Estimates for ideal, clean interfaces

Ca(001)/rutile-structured SiO2(100) interface / estimated r2SCAN+rVV10 (remark: this method failed a lab check: a work of adhesion's change between two substrates) / interface separation energy 0.86 J/m2
Fm-3m Al(111) on Fm-3m K2PtCl6(110) / estimated r2SCAN+rVV10 (remark: this method failed a lab check: work of separation) / work of separation per unit area 0.44 J/m2
Fm-3m ScSb(100) on R-3c Al2O3(0001) / estimated r2SCAN+rVV10 (remark: this method failed a lab check: work of separation) / work of separation per unit area 1.1 J/m2
VP(10-10) on Mg2SiO4(100) / estimated r2SCAN+rVV10 (remark: this method failed a lab check: work of separation) / work of separation per unit area 0.53 J/m2
Im-3m W(100) on R-3 YI3(0001) / estimated r2SCAN+rVV10 (remark: this method failed a lab check: work of separation) / work of separation per unit area 0.67 J/m2
PbTe(100) on BeAl2O4(010) / estimated r2SCAN+rVV10 / work of separation per unit area 0.78 J/m2
RuAl(100) on LaP(100) / estimated r2SCAN+rVV10 (remark: this method failed a lab check: work of separation) / work of separation per unit area 4.38 J/m2
SiGe(110) on Ge(100) / estimated r2SCAN+rVV10 / work of separation per unit area 1.89 J/m2
TaC(100) on La2GeI2(0001) / estimated r2SCAN+rVV10 (remark: this method failed a lab check: work of separation) / work of separation per unit area 0.44 J/m2
WB(112) on LaRh(010) / estimated r2SCAN+rVV10 / work of separation per unit area 2.68 J/m2
Cu(100) on Zn3P2(001) / estimated r2SCAN+rVV10 (remark: this method failed a lab check: work of separation) / work of separation per unit area 1.74 J/m2
Cs2HgO2(110) on AlGaN2(010) [wurtzite (10-10)] / estimated r2SCAN+rVV10 / work of separation per unit area 0.89 J/m2
LuMg(110) on tetragonal MoO2(100) / estimated r2SCAN+rVV10 / work of separation per unit area 3.09 J/m2
ZrMo2(111) on RuAs2(010) / estimated r2SCAN+rVV10 (remark: this method failed a lab check: work of separation) / work of separation per unit area 3.79 J/m2
PtSn2(110) on Ni(111) / estimated r2SCAN+rVV10 / work of separation per unit area 2.81 J/m2
BiI3(01-12) on Sb2Te2Se(0001) / estimated r2SCAN+rVV10 / work of separation per unit area 0.2 J/m2
Hf(0001)/WO3(010) interface / estimated r2SCAN+rVV10 (remark: this method failed a lab check: a work of adhesion's change between two substrates) / interface separation energy 3.65 J/m2
tetragonal MoO2(100) on InSb(100) / estimated r2SCAN+rVV10 (remark: this method failed a lab check: work of separation) / work of separation per unit area 0.48 J/m2
I4/mcm Co2B(211) on P63/mmc Re(10-10) / estimated r2SCAN+rVV10 / work of separation per unit area 5 J/m2
I4/mmm Y2BiO2(001) on P63/mmc SrAgP(10-14) / estimated r2SCAN+rVV10 (remark: this method failed a lab check: work of separation) / work of separation per unit area 1.39 J/m2
Li2S(110) on SnO2(100) / estimated r2SCAN+rVV10 / work of separation per unit area 0.83 J/m2
BaSe(100) on NaInSe2(11-20) / estimated r2SCAN+rVV10 / work of separation per unit area 0.54 J/m2
TiO2(101) (I41/amd) on NaTlO2(10-14) / estimated r2SCAN+rVV10 / work of separation per unit area 0.63 J/m2
Sb(0001) on Tm(0001) / estimated r2SCAN+rVV10 / work of separation per unit area 1.77 J/m2